# Estimates from a network trained on simulations for real and hypothetical materials

Ge₀.₇₈₁₂₅Si₀.₂₁₈₇₅/CdTe₀.₃₁₂₅S₀.₆₈₇₅ heterostructure, pseudomorphic on Si(001) | ML-HSE06+SOC (remark: this method failed a lab check) | band offset VBM(first layer) − VBM(second layer) 0.72 eV
In0.625Ga0.375As/AlAs0.6875Sb0.3125 on GaP(110) | ML-HSE06+SOC (remark: this method failed a lab check) | band offset VBM(first layer) − VBM(second layer) 0.20 eV
In₀.₁₂₅Al₀.₇₅Ga₀.₁₂₅Sb/Hg₀.₂₅Zn₀.₇₅S₀.₀₆₂₅Se₀.₉₃₇₅ heterostructure, pseudomorphic on GaSb(110) | ML-HSE06+SOC (remark: this method failed a lab check) | band offset VBM(first layer) − VBM(second layer) 0.90 eV
AlSb₀.₅₆₂₅As₀.₄₃₇₅/In₀.₃₁₂₅Al₀.₅₆₂₅Ga₀.₁₂₅Sb heterostructure, pseudomorphic on In₀.₇₅Al₀.₂₅As(001) | ML-HSE06+SOC (remark: this method failed a lab check) | band offset VBM(first layer) − VBM(second layer) -0.66 eV
In0.9375Ga0.0625P/GaAs0.9375P0.0625 on GaAs(001) | ML-HSE06+SOC (remark: this method failed a lab check) | band offset VBM(first layer) − VBM(second layer) -0.28 eV
GaP₀.₁₈₇₅As₀.₈₁₂₅/Ga₀.₃₇₅In₀.₆₂₅As heterostructure, pseudomorphic on InAs(110) | ML-HSE06+SOC (remark: this method failed a lab check) | band offset VBM(first layer) − VBM(second layer) 0.15 eV
In₀.₁₂₅Al₀.₅Ga₀.₃₇₅N/Mg₀.₂₅Cd₀.₀₆₂₅Zn₀.₆₈₇₅O heterostructure, pseudomorphic on ZnO(10−10) | ML-HSE06+SOC (remark: this method failed a lab check) | band offset VBM(first layer) − VBM(second layer) -0.03 eV
Si0.96875Ge0.03125/Si0.59375Ge0.40625 on Ge(001) | ML-HSE06+SOC (remark: this method failed a lab check) | band offset VBM(first layer) − VBM(second layer) -0.17 eV
Al₀.₄₃₇₅In₀.₅₆₂₅As/Al₀.₄₃₇₅In₀.₅₆₂₅Sb heterostructure, pseudomorphic on GaAs(001) | ML-HSE06+SOC (remark: this method failed a lab check) | band offset VBM(first layer) − VBM(second layer) -1.18 eV
Ga₀.₁₂₅In₀.₈₇₅P/Ga₀.₃₇₅Al₀.₆₂₅As heterostructure, pseudomorphic on InP(110) | ML-HSE06+SOC (remark: this method failed a lab check) | band offset VBM(first layer) − VBM(second layer) -0.24 eV
In0.6875Ga0.3125As/Al0.4375Ga0.5625Sb on In0.25Al0.75P(001) | ML-HSE06+SOC (remark: this method failed a lab check) | band offset VBM(first layer) − VBM(second layer) -0.72 eV
Al₀.₆₈₇₅In₀.₃₁₂₅P/ZnO heterostructure, pseudomorphic on GaN(0001) | ML-HSE06+SOC (remark: this method failed a lab check) | band offset VBM(first layer) − VBM(second layer) 0.21 eV
InP₀.₀₆₂₅As₀.₉₃₇₅/GaSb₀.₉₃₇₅P₀.₀₆₂₅ heterostructure, pseudomorphic on In₀.₅Al₀.₅As(001) | ML-HSE06+SOC (remark: this method failed a lab check) | band offset VBM(first layer) − VBM(second layer) -0.65 eV
In₀.₆₈₇₅Al₀.₃₁₂₅As₀.₆₈₇₅P₀.₃₁₂₅/In₀.₄₃₇₅Al₀.₅₆₂₅As₀.₅Sb₀.₅ heterostructure, pseudomorphic on In₀.₈₁₂₅Ga₀.₁₈₇₅As(001) | ML-HSE06+SOC (remark: this method failed a lab check) | band offset VBM(first layer) − VBM(second layer) -0.39 eV
InP₀.₉₃₇₅As₀.₀₆₂₅/Al₀.₅₆₂₅Ga₀.₄₃₇₅As₀.₄₃₇₅Sb₀.₅₆₂₅ heterostructure, pseudomorphic on GaSb(001) | ML-HSE06+SOC (remark: this method failed a lab check) | band offset VBM(first layer) − VBM(second layer) -0.45 eV
Al₀.₃₇₅Ga₀.₆₂₅As₀.₄₃₇₅P₀.₅₆₂₅/Ge₀.₃₇₅Si₀.₆₂₅ heterostructure, pseudomorphic on Si(001) | ML-HSE06+SOC (remark: this method failed a lab check) | band offset VBM(first layer) − VBM(second layer) -0.44 eV
GaSb₀.₈₁₂₅As₀.₁₈₇₅/GaSb₀.₄₃₇₅P₀.₅₆₂₅ heterostructure, pseudomorphic on In₀.₉₃₇₅Ga₀.₀₆₂₅P(001) | ML-HSE06+SOC (remark: this method failed a lab check) | band offset VBM(first layer) − VBM(second layer) 0.44 eV
In₀.₅Al₀.₃₁₂₅Ga₀.₁₈₇₅As/Mg₀.₅₆₂₅Zn₀.₄₃₇₅Se heterostructure, pseudomorphic on GaAs(001) | ML-HSE06+SOC (remark: this method failed a lab check) | band offset VBM(first layer) − VBM(second layer) 1.39 eV
InSb₀.₂₅As₀.₇₅/Ga₀.₆₈₇₅In₀.₃₁₂₅As heterostructure, pseudomorphic on In₀.₃₇₅Al₀.₆₂₅As(001) | ML-HSE06+SOC (remark: this method failed a lab check) | band offset VBM(first layer) − VBM(second layer) 0.52 eV
Ge₀.₁₂₅Si₀.₈₇₅/AlAs heterostructure, pseudomorphic on Si₀.₂₅Ge₀.₇₅(001) | ML-HSE06+SOC (remark: this method failed a lab check) | band offset VBM(first layer) − VBM(second layer) 0.48 eV
Ga₀.₈₇₅In₀.₁₂₅Sb/In₀.₄₃₇₅Al₀.₅₆₂₅As₀.₆₂₅P₀.₃₇₅ heterostructure, pseudomorphic on GaSb(001) | ML-HSE06+SOC (remark: this method failed a lab check) | band offset VBM(first layer) − VBM(second layer) 0.81 eV
AlSb₀.₈₇₅As₀.₁₂₅/InP₀.₇₅As₀.₂₅ heterostructure, pseudomorphic on AlAs₀.₂₅Sb₀.₇₅(001) | ML-HSE06+SOC (remark: this method failed a lab check) | band offset VBM(first layer) − VBM(second layer) 0.41 eV
Al₀.₈₇₅In₀.₁₂₅As/AlSb₀.₆₈₇₅As₀.₃₁₂₅ heterostructure, pseudomorphic on Al₀.₁₈₇₅Ga₀.₈₁₂₅As(001) | ML-HSE06+SOC (remark: this method failed a lab check) | band offset VBM(first layer) − VBM(second layer) -0.92 eV
Al₀.₈₁₂₅Ga₀.₁₈₇₅As₀.₂₅P₀.₇₅/InP heterostructure, pseudomorphic on InP(001) | ML-HSE06+SOC (remark: this method failed a lab check) | band offset VBM(first layer) − VBM(second layer) 0.04 eV